Ce(111)/Ta2Si(112) stack | ML-r²SCAN+rVV10 (remark: this method failed a lab check) | interfacial cleavage energy 3.28 J/m2
Ag(001)/ReB2(10−10) stack | ML-r²SCAN+rVV10 (remark: this method failed a lab check) | interfacial cleavage energy 2.72 J/m2
In(101)/PtSi(111) stack | ML-r²SCAN+rVV10 (remark: this method failed a lab check) | interfacial cleavage energy 1.73 J/m2
TiAl(101)/polar orthorhombic hafnia-structured HfO2(100) stack | ML-r²SCAN+rVV10 (remark: this method failed a lab check) | interfacial cleavage energy 1.99 J/m2
V(110)/MgF2(110) stack | ML-r²SCAN+rVV10 (remark: this method failed a lab check) | interfacial cleavage energy 0.90 J/m2
Ag(111)/Ta3N5(011) stack | ML-r²SCAN+rVV10 (remark: this method failed a lab check) | interfacial cleavage energy 0.97 J/m2
Bi(0001) on LaPO4(010) (monazite structure) | ML-r²SCAN+rVV10 (remark: this method failed a lab check) | interfacial cleavage energy 0.27 J/m2
NiAl(110) on O-ended PtCoO2(0001) (delafossite structure) | ML-r²SCAN+rVV10 (remark: this method failed a lab check) | interfacial cleavage energy 3.34 J/m2